Estimates for ideal, clean interfaces

{"compound": "Fm-3m PbS(100) on I-4 Cu2ZnGeTe4(100)", "method": "ML-r2SCAN+rVV10", "work of separation [J/m²]": 0.25}
{"compound": "Pnma TiSi(001) on C2/m NbTe2(20-1)", "method": "ML-r2SCAN+rVV10", "work of separation [J/m²]": 1.4}
{"compound": "orthorhombic Ca₂Sn(001) covered by trigonal PtS₂(0001)", "method": "ML-r2SCAN+rVV10", "work of separation [J/m²]": 1.1}
{"compound": "cubic SnTe(100) covered by tetragonal TiAl(001)", "method": "ML-r2SCAN+rVV10", "remark": "this method failed a lab check: work of separation", "work of separation [J/m²]": 3.16}
{"compound": "tetragonal CdSnP₂(101) covered by cuprite Cu₂O(110)", "method": "ML-r2SCAN+rVV10", "work of separation [J/m²]": 1.2}
{"compound": "CaTiO₃(001) covered by Ce(111)", "method": "ML-r2SCAN+rVV10", "remark": "this method failed a lab check: a work of adhesion's change between two substrates", "work of separation [J/m²]": 1.79}
{"compound": "rhombohedral NaYS₂(0001) covered by trigonal ZrSe₂(0001)", "method": "ML-r2SCAN+rVV10", "work of separation [J/m²]": 0.36}
{"compound": "face-centered cubic Pt(100) covered by hexagonal AuSn(101̄0)", "method": "ML-r2SCAN+rVV10", "work of separation [J/m²]": 2.97}
{"compound": "C2/m Ni3Sn4(100) on Fd-3m LaNi2(100)", "method": "ML-r2SCAN+rVV10", "work of separation [J/m²]": 2.73}
{"compound": "tetragonal Pb₂ZrTiO₆(100) [perovskite (110)] covered by orthorhombic RuB₂(110)", "method": "ML-r2SCAN+rVV10", "remark": "this method failed a lab check: work of separation", "work of separation [J/m²]": 2.09}
{"compound": "Imm2 Cu2GeTe3(010) on Pbcn W2C(010)", "method": "ML-r2SCAN+rVV10", "work of separation [J/m²]": 2.39}
{"compound": "rhombohedral Sr₂NBr(101̄4) covered by cubic CoAl(110)", "method": "ML-r2SCAN+rVV10", "remark": "this method failed a lab check: work of separation", "work of separation [J/m²]": 1.15}
{"compound": "Im-3m Cs(110) on Fm-3m YH2(111)", "method": "ML-r2SCAN+rVV10", "work of separation [J/m²]": 0.34}
{"compound": "Amm2 BaTiO3(100) on Pnma SrSnO3(010)", "method": "ML-r2SCAN+rVV10", "work of separation [J/m²]": 3.01}
{"compound": "Fm-3m Pt(110) on Pnma GdScO3(100)", "method": "ML-r2SCAN+rVV10", "remark": "this method failed a lab check: work of separation", "work of separation [J/m²]": 2.22}
{"compound": "cubic CoCr₂O₄(110) covered by cubic CsBr(110)", "method": "ML-r2SCAN+rVV10", "work of separation [J/m²]": 0.54}
{"compound": "rhombohedral HgIn(101̄4) covered by tetragonal MoSi₂(001)", "method": "ML-r2SCAN+rVV10", "work of separation [J/m²]": 1.49}
{"compound": "tetragonal Pt₃Ge(112) covered by FeB-type ZrGe(110)", "method": "ML-r2SCAN+rVV10", "work of separation [J/m²]": 3.75}
{"compound": "C2/c Cu6Sn5(001) on Cmcm ZrSi(010)", "method": "ML-r2SCAN+rVV10", "work of separation [J/m²]": 2.11}
{"compound": "orthorhombic Zr₃AlN(010) covered by hexagonal YCu₅(0001)", "method": "ML-r2SCAN+rVV10", "work of separation [J/m²]": 3.55}
{"compound": "hexagonal TaB₂(101̄1) covered by hexagonal HfB₂(101̄1)", "method": "ML-r2SCAN+rVV10", "work of separation [J/m²]": 5.51}
{"compound": "Fm-3m Ca(111) on I4/m Ti5Se4(110)", "method": "ML-r2SCAN+rVV10", "work of separation [J/m²]": 1.2}
{"compound": "trigonal NiTe₂(0001) covered by orthorhombic YGe₃(001)", "method": "ML-r2SCAN+rVV10", "work of separation [J/m²]": 1.02}
{"compound": "P4/mbm V3B2(100) on I4/mmm Ca4Sb2O(001)", "method": "ML-r2SCAN+rVV10", "remark": "this method failed a lab check: work of separation", "work of separation [J/m²]": 1.69}
{"compound": "Pnma Na2S5(001) on I41/a BaWO4(112)", "method": "ML-r2SCAN+rVV10", "work of separation [J/m²]": 0.54}
{"compound": "orthorhombic Ag₃Sn(100) covered by cubic YB₆(111)", "method": "ML-r2SCAN+rVV10", "work of separation [J/m²]": 1.36}
{"compound": "P63/mmc Ti3AlC2(0001) on C2/m NbTe2(20-1)", "method": "ML-r2SCAN+rVV10", "work of separation [J/m²]": 2.43}
{"compound": "hexagonal ZrNi₃(101̄0) covered by L12 VRh₃(100)", "method": "ML-r2SCAN+rVV10", "work of separation [J/m²]": 5.14}
{"compound": "body-centered cubic W(110) covered by hexagonal PdTe(0001)", "method": "ML-r2SCAN+rVV10", "work of separation [J/m²]": 3.44}
{"compound": "ZnGa₂O₄(001) covered by Cr(110)", "method": "ML-r2SCAN+rVV10", "remark": "this method failed a lab check: a work of adhesion's change between two substrates", "work of separation [J/m²]": 1.9}
{"compound": "body-centered cubic V(100) covered by orthorhombic ZrPtGe(100)", "method": "ML-r2SCAN+rVV10", "work of separation [J/m²]": 3.82}
{"compound": "cubic AuZn(110) covered by body-centered cubic Ta(100)", "method": "ML-r2SCAN+rVV10", "work of separation [J/m²]": 3.54}